# ML estimates for possibly hypothetical materials (not calculations)

With ML-HSE06 + spin-orbit coupling, we obtain for Mg0.25Zn0.75O/ZnO, pseudomorphic on In0.0625Ga0.9375N(0001) (remark: this method failed a lab check) a valence band discontinuity ΔE_v (positive if higher in the first layer) of -0.21 eV.